Estimates, from a fitted model

Columns: ML-estimated band gap energy [electron volts]; ML-estimated incompressibility [GPa]
Na5InSe4 (sodium indium selenide) (Pbcn): 2.60, 25.1
Cs0.96Mg0.04GdCdSe3: 2.80, 25.9
Cs2Te0.8Se0.2Cl6 (Fm-3m): 2.75, 13.5
Br4Cu4H4O2Ru: 1.99, 23.6
Rb2Se4SiSr (I-42m): 3.20, 22.3
Te0.99Se0.01: 0.35, 19.3
Ga0.2Al0.8N (gallium aluminum nitride): 5.32, 204
Ta2PdO6 (tantalum palladium oxide): 2.14, 211
MgSe0.99S0.01: 4.69, 63
K0.4Rb1.6CO3: 5.47, 30.8
GaAs0.84Sb0.16: 1.01, 71
AgInSn2S6: 1.61, 44.7
AsLa4S9Y: 2.19, 64
In4SnSe7 (indium tin selenide): 1.76, 29.3
Eu2ZnFe2Ge2Se9: 1.56, 41.5
CuSbPbS0.54Se2.46: 0.90, 34.0